Approximate values: calculated results with some random noise added.

Next is the W Σ19(116) GB with B segregated interstitially to both site 1 and site 2, where approximate r2SCAN (Ansatz, relaxing) puts the energy of segregation per defect at about -3.78 eV.
Applied to the In$_{0.4375}$Ga$_{0.5625}$P/GaAs heterojunction on Al$_{0.0625}$Ga$_{0.9375}$As(001), approximate HSE06 + spin-orbit coupling gives the valence band offset ΔE$_{v}$ (positive if lower in GaAs) as -0.2 eV.
Estimated n-type barrier height for a film of TiSb$_{2}$(110) (I4/mcm) on SiO$_{2}$(101) (P4$_{1}$2$_{1}$2) (remark: this method failed a lab check: a barrier's change between two metals on one substrate) (approximate r2SCAN+rVV10 with HSE06 band edges): about 2.85 eV.
Here the pairing energy (> 0 is attractive) for neutral defects for a F-for-O substitution neighboring a F-for-O substitution (F$_{O}$–F$_{O}$) in α-tin monoxide (P4/nmm, #129) is given by approximate HSE06 hybrid DFT as -0.2 eV.
If approximate r2SCAN meta-GGA is used for migration of the As$_{Te}$–Va$_{Te}$ pair in CdTe (cadmium telluride) (F-43m, #216, zinc-blende, q=+1), the resulting highest transition state energy for dopant hopping is 2.03 eV.
Within the approximate r2SCAN meta-GGA approximation, the energy of vacancy formation for migration of the Pd$_{Ru}$–Va$_{Ru}$ pair in Ru (ruthenium) (P6$_{3}$/mmc, #194, hcp) takes the value 2.94 eV.
[approximate r2SCAN meta-GGA] The E$_{m}$ in the (0 0 1) plane for Mo interstitial migration in ordered In$_{0.5}$Ga$_{0.5}$As (P-4m2, #115, ordered zinc-blende, q=+2, unpaired electrons: 2) (remark: The search reached its limit of time before it had tried every likely hop, so a lower path is likelier than usual; If the spin changes on the way, to 4 unpaired electrons, the barrier in r2SCAN could be as low as 0.62 eV; If the spin changes on the way, to 4 unpaired electrons, the barrier in HSE06 could be as low as 0.62 eV) is 1.33 eV.
The pairing energy (> 0 is attractive) for Fermi level at the conduction band minimum obtained with approximate HSE06 hybrid DFT for a Na-for-Mg substitution neighboring a B-for-Mg substitution (Na$_{Mg}$–B$_{Mg}$) in rock-salt magnesium oxide (remark: some electrons of B_Mg(-2) may be the host's own) is 0.1 eV.
Turning to a vertical CaI$_{2}$/SnSe$_{2}$ heterostructure of monolayers, the approximate r2SCAN+rVV10 with HSE06 band edges conduction band offset ΔE$_{c}$ (positive if lower in SnSe$_{2}$) amounts to 2.5 eV.
In this work, the metastable (-/2-) level relative to the valence band maximum for a vacant Zn site neighboring a Na-for-Zn substitution (Va$_{Zn}$–Na$_{Zn}$) in zinc-blende ZnS (remark: Na_Zn–v_Zn can rearrange into a lower defect) at the approximate HSE06 hybrid DFT level is about 1.9 eV.
For the (+/0) level relative to the valence band maximum of a substitutional Zn impurity neighboring a substitutional Se impurity (Zn$_{Si}$–Se$_{Si}$) in c-silicon, approximate HSE06 hybrid DFT yields -0.08 eV.
Using approximate HSE06 hybrid DFT, we find that the pairing energy (> 0 is attractive) for neutral defects for an O-for-P substitution neighboring an O-for-P substitution (O$_{P}$–O$_{P}$) in ZB indium phosphide is about 1.34 eV.
The energy change on moving the impurity from the main interface site to the Ge site in the bulk of Si$_{0.5}$Ge$_{0.5}$ for an interfacial Pb_Ge or Pb_Si defect in the Si$_{0.5}$Ge$_{0.5}$/Si(110) heterostructure (impurity sheet density 1.19×10¹⁴ cm⁻²) (remark: the alloy is an ordered stand-in), according to approximate r2SCAN meta-GGA, is about 0.0 eV.
For Y on Al's site next to a vacancy of N in wurtzite AlN (P63mc), the (-/2-) level relative to the valence band maximum expected from approximate PBE0 is 5.53 eV.
The E$_{seg}$ (relative to bulk GaAs) that approximate r2SCAN meta-GGA assigns to sulfur substituted for arsenic at the interface of Al$_{0.5}$Ga$_{0.5}$As grown on GaAs(001) (impurity sheet density 1.56×10¹⁴ cm⁻²) is -0.24 eV.
The table lists the approximate r2SCAN+rVV10 with HSE06 band edges p-type barrier height for a film of Sr$_{2}$Nb$_{5}$O$_{9}$(001) (P4/mmm) on Si$_{3}$N$_{4}$(10-10) (P6$_{3}$/m) (remark: this method failed a lab check: a barrier's change between two metals on one substrate) as about 3.1 eV.
If approximate r2SCAN meta-GGA is used for a substitutional Sc impurity (Al or Ga site) at the AlN/GaN(0001) interface (impurity sheet density 2.85×10¹⁴ cm⁻²), the resulting change in the band offsets of AlN relative to GaN is -0.01 eV.
